Compound & Symmetry & Case & Functional & Remark & Result \\
\hline
Rb$_2$TlNp$_2$O$_7$ & No. 139 & - & ML-r2SCAN & - & bulk modulus K 76 GPa \\
Ba$_2$GeTe$_4$ & No. 82 & - & ML-r2SCAN+rVV10 & - & m$_e$* 0.5 m₀ \\
Cu$_2$ZnSiS$_4$ (copper zinc silicon sulfide) & No. 12 & - & ML-r2SCAN+rVV10 & - & m$_e$* 0.4 m₀ \\
interface between Ca(001) and Sc$_2$Si$_2$O$_7$(110) & - & - & ML-r2SCAN+rVV10 with HSE06 band edges & - & Schottky barrier height for electrons 1.0 eV \\
MgRu$_5$Ge$_6$ & No. 71 & (100) face & ML-r2SCAN & - & H$_2$O adsorption energy (r2SCAN) -0.7 eV \\
Pd$_{16}$P$_7$ & No. 217 & neutral Pd vacancy defect, in the palladium-rich limit & ML-r2SCAN & - & formation energy E$_f$ 0.8 eV \\
MgO$_2$ (magnesium peroxide) & No. 58 & (101) face, from the bulk band edges & ML-r2SCAN & - & E$_{vac}$ − E$_{VBM}$ 5.8 eV \\
interface between Cu(111) and YF$_3$(001) & - & - & ML-r2SCAN+rVV10 with HSE06 band edges & - & Schottky barrier height for electrons 4.5 eV \\
Ba$_9$Cd$_3$Fe$_6$B$_2$Se$_3$O$_{21}$ & No. 59 & at a temperature of 300 K & ML-r2SCAN & - & isotope-pure lattice thermal conductivity (LTC) 1.5 W/mK \\
amorphous B$_{69}$H$_{18}$Mo$_{13}$ (ρ = 2.078 g/cm³) & - & - & ML-r2SCAN+rVV10 & a learned potential made the glass & per-atom formation energy 0.1 eV/atom \\
CoAl(110) on LaScO3(010) (orthorhombic perovskite structure) & - & - & ML-r2SCAN+rVV10 with HSE06 band edges & - & Schottky barrier height for electrons 2.9 eV \\
SiGe (Ge content 50%)/SiGe (Ge content 37.5%) heterostructure on Si$_{0.90625}$Sn$_{0.09375}$(001) & - & - & ML-HSE06+SOC & this method failed a lab check & ΔE$_v$ (Si$_{0.5}$Ge$_{0.5}$ relative to Si$_{0.625}$Ge$_{0.375}$) 0.1 eV \\